Calculated results with some random noise added

diamond cubic silicon, In-Sn pair (In_{Si}–Sn_{Si}) by approximate DFT-HSE06 → binding energy (isolated defects minus complex) for Fermi level at the conduction band minimum 0.3 eV
orthorhombic disilicon dinitride oxide (Si₂N₂O) in No. 36, vacancy-vacancy pair (V_{O}–V_{O}) by approximate DFT-HSE06 → (0/-) thermodynamic transition level above the valence band edge 5.05 eV
c-boron nitride, vacancy-vacancy pair (V_{B}–V_{N}) by approximate DFT-HSE06 (remark: v_N can rearrange into a lower defect) → binding energy (isolated defects minus complex) for neutral defects 5.5 eV
alpha-alumina in No. 167, Mg-vacancy pair (Mg_{Al}–V_{Al}) by approximate DFT-HSE06 (remark: Mg_Al–v_Al can rearrange into a lower defect; v_Al can rearrange into a lower defect) → binding energy (isolated defects minus complex) for (Mg_{Al}-V_{Al})³⁻ formed from Mg_{Al}⁻ + V_{Al}²⁻ -0.34 eV
hexagonal La2O3 in P-3m1, Zr on La's site next to a vacancy of La by approximate DFT-HSE06 (remark: the host may rearrange around Zr_La–v_La(0); a level of Zr_La(0) may be missing; the host may rearrange around v_La(0)) → binding energy (isolated defects minus complex) for neutral defects 4.95 eV
quartz-type germanium dioxide, vacancy-vacancy pair (V_{O}–V_{O}) by approximate DFT-HSE06 (remark: v_O–v_O(+4) may not be converged) → binding energy (isolated defects minus complex) for (V_{O}-V_{O})⁴⁺ formed from V_{O}²⁺ + V_{O}²⁺ 0.13 eV
monoclinic hafnium oxide, Si-F pair (Si_{Hf}–Fᵢ) by approximate DFT-HSE06 (remark: the host may rearrange around Si_Hf–F_i(0); Si_Hf–F_i can rearrange into a lower defect; the host may rearrange around F_i(0); F_i can rearrange into a lower defect) → binding energy (isolated defects minus complex) for neutral defects 0.74 eV
wurtzite gallium nitride in No. 186, S-Sc pair (S_{N}–Sc_{Ga}) by approximate DFT-HSE06 → binding energy (isolated defects minus complex) for Fermi level at the conduction band minimum -0.09 eV
HfZrO4 in Pc, Ga on Hf's site next to Y on Hf's site, an ordered alloy by approximate DFT-HSE06 (remark: some electrons of Ga_Hf–Y_Hf(-4) may be the host's own; the host may rearrange around Ga_Hf–Y_Hf(-4); some electrons of Ga_Hf(-3) may be the host's own; the host may rearrange around Ga_Hf(-3)) → binding energy (isolated defects minus complex) for (Ga_{Hf}-Y_{Hf})⁴⁻ formed from Ga_{Hf}³⁻ + Y_{Hf}⁻ -0.82 eV
beta-Ga2O3 in C2/m, N on O's site next to a vacancy of O by approximate DFT-HSE06 → binding energy (isolated defects minus complex) for (N_{O}-V_{O})⁻ formed from N_{O}⁻ + V_{O}⁰ 0.23 eV
rock-salt tantalum carbide in No. 225, diffusion of Ta-site Cr via Ta vacancies by approximate DFT-r2SCAN (remark: The lowest form has the vacancy as far from the guest as the definition allows, so they may repel, and be kept together only by the definition) → migration barrier in all three dimensions 4.74 eV
zinc-blende cadmium telluride, vacancy-vacancy pair (V_{Cd}–V_{Cd}) by approximate DFT-HSE06 (remark: v_Cd–v_Cd can rearrange into a lower defect) → (2-/3-) thermodynamic transition level above the valence band edge 1.34 eV
ZrO2 in P21/c, F migration by the vacancy mechanism, monoclinic, on O's site, paired with a vacancy of O, charge +1 by approximate DFT-r2SCAN → barrier to migration along the (1 0 0) plane 2.3 eV
wurtzite AlN in P63mc, Li on Al's site next to interstitial H by approximate DFT-HSE06 → binding energy (isolated defects minus complex) for (Li_{Al}-Hᵢ)⁺ formed from Li_{Al}⁰ + Hᵢ⁺ 1.63 eV
beta-silicon nitride in No. 176, C-Mg pair (C_{Si}–Mg_{Si}) by approximate DFT-HSE06 (remark: some electrons of C_Si–Mg_Si(-4) may be the host's own; C_Si–Mg_Si(-4) may not be converged) → binding energy (isolated defects minus complex) for (C_{Si}-Mg_{Si})⁴⁻ formed from C_{Si}²⁻ + Mg_{Si}²⁻ -0.93 eV
alpha-quartz silica, Zr-vacancy pair (Zr_{Si}–V_{Si}) by approximate DFT-HSE06 (remark: Zr_Si–v_Si can rearrange into a lower defect) → binding energy (isolated defects minus complex) for (Zr_{Si}-V_{Si})⁰ formed from Zr_{Si}⁰ + V_{Si}⁰ 2.76 eV
fluorite-type calcium fluoride in No. 225, Siᵢ diffusion, q = +4 by approximate DFT-r2SCAN (remark: 8 of the search's elastic bands or relaxations gave no result, which could hide a lower path; r2SCAN's barrier changed by -0.53 eV from the smaller supercell to the larger, so it may not be converged in the cell's size; Not every hop of the path was converged in the final supercell; The lowest form's or the saddle's largest moves, in the smaller cell and then in HSE06, add up to over 0.8 Å, so HSE06's value is less sure) → migration barrier in all three dimensions 1.66 eV
C in Fd-3m, vacancy of C next to a vacancy of C by approximate DFT-HSE06 → binding energy (isolated defects minus complex) for Fermi level at the conduction band minimum 1.64 eV
cubic indium oxide, Ge-F pair (Ge_{In}–Fᵢ) by approximate DFT-HSE06 (remark: Ge_In–F_i can rearrange into a lower defect; F_i can rearrange into a lower defect) → binding energy (isolated defects minus complex) for neutral defects 2.15 eV
zinc-blende Si₀.₅Ge₀.₅ in No. 216, P-vacancy pair (P_{Ge}–V_{Ge}), ordered alloy structure by approximate DFT-HSE06 (remark: P_Ge–v_Ge(0) can rearrange into a lower defect; P_Ge–v_Ge can rearrange into a lower defect; v_Ge(-1) can rearrange into a lower defect) → binding energy (isolated defects minus complex) for (P_{Ge}-V_{Ge})⁰ formed from P_{Ge}⁺ + V_{Ge}⁻ 0.44 eV
hcp ruthenium in No. 194, Fᵢ diffusion by approximate DFT-r2SCAN → energy barrier for migration along [0 0 1] 0.65 eV
bcc molybdenum in No. 229, diffusion of Mo-site W via Mo vacancies by approximate DFT-r2SCAN → migration barrier in all three dimensions 1.57 eV
Cu2O in Pn-3m, Sb migration by the interstitial mechanism, cuprite, charge +1 by approximate DFT-HSE06 (remark: The lowest form's or the saddle's largest moves, in the smaller cell and then in HSE06, add up to over 0.8 Å, so HSE06's value is less sure; In HSE06, in the smaller cell, the end of a hop relaxed to below the form that HSE06's barrier counts from, so that barrier may be too low by about 0.2 eV) → migration barrier in all three dimensions 0.25 eV
4H-SiC in P63mc, As on Si's site next to interstitial H by approximate DFT-HSE06 → (2+/0) thermodynamic transition level above the valence band edge 1.32 eV
GaP in F-43m, Ti migration by the interstitial mechanism, zinc-blende, charge +1, unpaired electrons: 3 by approximate DFT-HSE06 → migration barrier in all three dimensions 2.14 eV
rock-salt magnesium oxide, Na-Ti pair (Na_{Mg}–Ti_{Mg}) by approximate DFT-HSE06 → binding energy (isolated defects minus complex) for (Na_{Mg}-Ti_{Mg})⁺ formed from Na_{Mg}⁻ + Ti_{Mg}²⁺ 1.13 eV
cubic boron arsenide in No. 216, As-Be pair (As_{B}–Be_{B}) by approximate DFT-HSE06 → binding energy (isolated defects minus complex) for (As_{B}-Be_{B})⁺ formed from As_{B}²⁺ + Be_{B}⁻ 1.05 eV
diamond-cubic germanium, N on a lattice site (N_{Ge}) by approximate DFT-HSE06 → (0/-) thermodynamic transition level above the valence band edge 0.34 eV
rhombohedral yttrium oxyfluoride in No. 166, Sᵢ diffusion, q = -2 by approximate DFT-r2SCAN (remark: In r2SCAN a form with the displaced host atom further from the guest, or the host further rearranged, lies up to 0.2 eV below the lowest compact form) → barrier to migration along the (0 0 1) plane 0.34 eV
zinc-blende ZnTe in No. 216, diffusion of Zn-site Mg via Zn vacancies, q = -2 by approximate DFT-r2SCAN → migration barrier in all three dimensions 1.45 eV
wurtzite beryllium oxide, F-Li pair (F_{O}–Li_{Be}) by approximate DFT-HSE06 → binding energy (isolated defects minus complex) for (F_{O}-Li_{Be})⁰ formed from F_{O}⁺ + Li_{Be}⁻ 1.05 eV
tetragonal strontium titanate, vacancy-vacancy pair (V_{O}–V_{O}) by approximate DFT-HSE06 (remark: sensitive to the host's soft mode; the perfect host can distort, which the reference lacks; v_O–v_O(+4) may not be converged) → binding energy (isolated defects minus complex) for Fermi level at the conduction band minimum 0.02 eV